Properties predicted by machine learning for possibly hypothetical materials

According to ML-r2SCAN with HSE06's shift, Si0.53Nb0.47O2.235 glass (remark: a learned potential made the glass; this method failed a lab check) has an estimated optical band gap (Tauc) of 4.59 eV. According to ML-r2SCAN, quasi-harmonic to first order, KTaOCl4 [C2] has a r²SCAN orientation-averaged coefficient of linear thermal expansion at room temperature of 28.3 ppm/°C. According to ML-RPBE, the (100) facet of LaMn2Al2C [P4/mmm] has a RPBE ΔE_ads(*N) of -1.40 eV. According to ML-r2SCAN+rVV10, a film of Zn(0001) on YAlO3(010) (remark: this method failed a lab check) has a W_sep of 1.49 J/m². At the ML-r2SCAN meta-GGA level, the (11-21) facet of RbClO4 [P6222] shows a specific surface energy of 0.14 J/m². According to ML-r2SCAN meta-GGA, Ti4Sc4Si7 [I4/mmm] has a ΔH_f of -0.78 eV per atom. At the ML-HSE06 hybrid DFT level, Sc12Al11AsN24 [Pm] shows a ΔH_f of -1.51 eV per atom. According to ML-DFT-LDA, TaSc2Hf5N8 [R-3m] has a modulus of rigidity of 187 GPa. At the ML-r2SCAN meta-GGA level, MnCo2CuInSi [Pmmn] shows an estimated band gap E_g of 0.00 eV. According to ML-r2SCAN meta-GGA, a dilute Mg solute in Cr [Im-3m] has an impurity solution energy relative to its pure element of 1.29 eV. According to ML-r2SCAN+U, Sr9Lu4Mg3Mn3Ni2O26 [P-4] (at 300 K) has a lattice contribution to thermal conductivity in the isotopically pure limit of 2.75 W/(m K). At the ML-r2SCAN+U level, MgV4As2O13 [Cmc21] (at 300 K) shows a lattice contribution to thermal conductivity in the isotopically pure limit of 3.8 W/(m K). According to ML-r2SCAN meta-GGA, MgTa8Cu3O24 [P2/m] has an estimated band gap E_g of 1.12 eV. At the ML-r2SCAN+rVV10 level, CaBe3Cd2Te6 [P1] (at 300 K) shows a lattice contribution to thermal conductivity in the isotopically pure limit of 2.30 W/(m K). According to ML-HSE06 hybrid DFT, silicon replacing magnesium in Mg2VN3 [Cmc21] (remark: further charges may be stable) has a donor level (+/0) above E_v of 2.73 eV. According to ML-HSE06 hybrid DFT, Na3LiO2(HAtO6)·5H2O [P-1] has an estimated band gap E_g of 3.45 eV.